Estimates, from a fitted model

Columns: ML-estimated volume modulus [GPa]; ML-estimated average atomic volume [Å³]; ML-estimated hardness H [GPa]; ML-estimated thermal conductivity [W/(m K)]
CaTe₀.₉S₀.₁ 42.9 31.1 1.76 3.64
ordered SnTe₀.₅Se₀.₅ 38.6 29.3 0.85 0.97
P1 NaNdBr₄O₁₂ 30.6 15.60 2.50 1.07
Fm-3m FeZnNi 134 12.28 2.46 42.9
Ce₂Zn₂Si₃ 86 20.2 5.7 2.36
Si₁₃N₂ 102 17.25 10.2 16.3
P4₂/mnm EuPd₄As₂ 108 17.60 3.59 8.9
Fe2.925Sr0.0049Ca0.0761Mg0.069Al1.9Si3O12 178 9.58 13.9 4.32